README: all listed values are machine-learned estimates of what the stated method would give and should not be cited as calculations or measurements. Some random noise has been added.

Checked the ML-estimated DFT-HSE06 binding energy (positive if they attract) (between neutral defects) for N on O's site next to interstitial Mn in MgO (Fm-3m) and got 4.8 eV.
Within the ML-estimated DFT-HSE06 approximation, the Eb for neutral pair from neutral constituents (> 0 is attractive) for a Zn atom occupying a Ca lattice site neighboring the Zr interstitial in calcium fluoride (Fm3̄m) takes the value 2.49 eV.
Method: ML-estimated DFT-HSE06; property: association energy (isolated defects minus complex) for neutral pair from neutral constituents; structure: the Ca vacancy neighboring vanadium substituting for Ca in cubic calcium fluoride; value: 6.7 eV.
For Zr on Ce's site next to interstitial Nb in ceria (CeO2) (Fm-3m), we find the ML-estimated DFT-HSE06 binding energy of the complex (energy cost of separating the pair) for neutral defects to be 1.3 eV.
Using ML-estimated DFT-HSE06, we find that the E_bind (energy released on pairing) for neutral pair from neutral constituents for a vacancy of In next to Ba on In's site in zinc-blende InP (F-43m) is 1.5 eV.
Method: ML-estimated DFT-HSE06; property: pair binding energy (neutral pair from neutral constituents, isolated defects minus complex); structure: interstitial C next to interstitial Mn in HfO2 (Pca21); value: about 3.9 eV.
For the nearest-neighbour configuration of titanium substituting for Te and antimony occupying one Mo site in 1L-MoTe2, the neutral complex binding energy at the ML-estimated DFT-HSE06 level of theory is about 1.4 eV.
The binding energy of the complex (positive = bound) for neutral defects for the (Vac(O) + Au(Ti)) complex in antiferrodistortive strontium titanium oxide, according to ML-estimated DFT-HSE06, is 4.79 eV.
At the ML-estimated DFT-HSE06 level, the binding energy for neutral defects (isolated defects minus complex) for the Co_i-Nb_Ti associate in antiferrodistortive strontium titanate is about 0.0 eV.
ML-estimated DFT-HSE06 predicts the pairing energy for neutral pair from neutral constituents (positive = bound) for the Sn_{Zn}–F_{i} pair in SeZn to be 2.8 eV.
Q: What is the ML-estimated DFT-HSE06 defect-pair binding energy (all species neutral, positive for attraction) for an added fluorine atom on top of the layer taken up by a vacancy on the Mo sublattice in 1L-MoS2? A: 2.3 eV.
The binding energy (positive = bound) for neutral pair from neutral constituents obtained with ML-estimated DFT-HSE06 for interstitial Fe next to interstitial W in zinc-blende aluminum arsenide is 0.99 eV.
ML-estimated DFT-HSE06 pair binding energy (neutral pair from neutral constituents, isolated defects minus complex) for a pair made of the titanium interstitial and silicon on the oxygen site in quartz-type germanium(IV) oxide: 1.69 eV.
